Surrogate-model predictions

| crystal | functional | remark | result |
|---|---|---|---|
| orthorhombic BaTiO3(010) on a Gd3BiO3(100) substrate | ML-predicted r2SCAN+rVV10 | - | work of interfacial separation 1.63 J/m^2 |
| Zr3GeO8(001) on a Bi2Se3(0001) substrate | ML-predicted r2SCAN+rVV10 | - | work of interfacial separation 0.3 J/m^2 |
| VTc(110) on a SrTiO3(100) substrate | ML-predicted r2SCAN+rVV10 | this method failed a lab check: work of separation | work of interfacial separation 2.24 J/m^2 |
| Cr3C(010) on a ThIr5(0001) substrate | ML-predicted r2SCAN+rVV10 | - | work of interfacial separation 6.67 J/m^2 |
| Pa-3 PdAs2(111) on Fm-3m Au(111) | ML-predicted r2SCAN+rVV10 | - | work of interfacial separation 1.89 J/m^2 |
| Rh(111) on Si3N4(0001) (β-silicon nitride structure) | ML-predicted r2SCAN+rVV10 | this method failed its lab check | work of separation (WoS) 2.71 J/m^2 |
| Pd(111)/bismite-structured Bi2O3(010) | ML-predicted r2SCAN+rVV10 | this method failed a lab check: a work of adhesion's change between two substrates | work of separation (WoS) 1.03 J/m^2 |
| V6Si5(011) on a Ba3As2O8(01-12) substrate | ML-predicted r2SCAN+rVV10 | this method failed a lab check: work of separation | work of interfacial separation 1.02 J/m^2 |
| Ti3AlC2(0001) on a SrSe(100) substrate | ML-predicted r2SCAN+rVV10 | this method failed a lab check: work of separation | work of interfacial separation 1.26 J/m^2 |
| CuSe2(010) on a SiO2(001) [I-42d] substrate | ML-predicted r2SCAN+rVV10 | this method failed a lab check: work of separation | work of interfacial separation 0.88 J/m^2 |
| VTc(110) on a CuGaS2(110) substrate | ML-predicted r2SCAN+rVV10 | this method failed a lab check: work of separation | work of interfacial separation 2.6 J/m^2 |
| P-3m1 PtTe2(0001) on I4/mcm TiSb2(101) | ML-predicted r2SCAN+rVV10 | - | work of interfacial separation 0.73 J/m^2 |